Predictions of a model fitted to DFT for known or invented materials (not first-principles results).

According to ML-r2SCAN, Ca2Y10CoC4N10 (P-6m2) has a visible transmittance T_vis at a film thickness of 10 nm of 60.7 %. At the ML-r²SCAN+rVV10 level, Lu9Nb8Rh10Se2O6 (C2/m) shows a visible transmittance T_vis at a film thickness of 10 nm of 25.9 %. At the ML-r2SCAN level, Ca2La4MnGa12CuTc3 (P1) shows a visible transmittance T_vis at a film thickness of 10 nm of 19.7 %. At the ML-r2SCAN level, Sc4Pt2Al3 (P-3m1) shows a visible transmittance T_vis at a film thickness of 10 nm of 26.8 %. At the ML-r2SCAN level, Au2Ru8In (C2/m) shows a visible transmittance T_vis at a film thickness of 10 nm of 10.2 %. At the ML-r2SCAN level, Nb2Rh (Fm-3m) shows a visible transmittance T_vis at a film thickness of 10 nm of 12.4 %. At the ML-r2SCAN level, Hf4Mg4TiAs3Ru4 (Ima2) shows a visible transmittance T_vis at a film thickness of 10 nm of 22.9 %. According to ML-r2SCAN, Zr3Ti5CdN4 (P6_3/mmc) has a visible transmittance T_vis at a film thickness of 10 nm of 24.5 %. According to ML-r2SCAN, NbCr2Co3C3 (Cm) has a visible transmittance T_vis at a film thickness of 10 nm of 18.3 %. According to ML-r2SCAN, Ta2FeAu2 (I4/mmm) has a visible transmittance T_vis at a film thickness of 10 nm of 20.1 %. According to ML-r2SCAN, AlSn5Mo9W3 (Cccm) has a visible transmittance T_vis at a film thickness of 10 nm of 15.4 %. According to ML-r2SCAN, YbTaSb (I4/mmm) has a visible transmittance T_vis at a film thickness of 10 nm of 32.0 %.